Q: What does ML-HSE06 with spin–orbit coupling give for Al0.6875Ga0.3125Sb/In0.9375Ga0.0625As0.3125P0.6875 on GaSb(001) (remark: this method failed a lab check)?
A: The CBO (second layer − the first layer) is -1.1 eV.

Q: What does ML-r2SCAN+rVV10 give for amorphous (TiO₂)₀.₆₄(HfO₂)₀.₃₆ (remark: a learned potential made the glass)?
A: The Young modulus is 133 GPa.

Task: estimate the ML-HSE06 result for monoclinic O₅SSn in C2/c.
Answer: estimated energy band gap 4.9 eV

Task: estimate the ML-r2SCAN result for a (103)-oriented orthorhombic CuMg₅Pt₆ surface in Immm.
Answer: surface energy 1.6 J m-2